Q: What does ML-r2SCAN with HSE06 band edges give for a La₂Ni₃ contact on AlGaN₂ (000-1) (remark: this method failed a lab check)?
A: The electron barrier is 2.1 eV.

Task: estimate the ML-r2SCAN with HSE06 band edges result for ScNiSi on Si(110), with segregated Li (remark: this method failed a lab check).
Answer: electron barrier 0.3 eV

Task: estimate the ML-r2SCAN with HSE06 band edges result for a MnAlGe contact on ZnO (000-1) (remark: this method failed a lab check).
Answer: electron barrier -0.1 eV

Task: estimate the ML-r2SCAN with HSE06 band edges result for a HfGe contact on GaN (0001) (remark: this method failed a lab check).
Answer: electron barrier 0.7 eV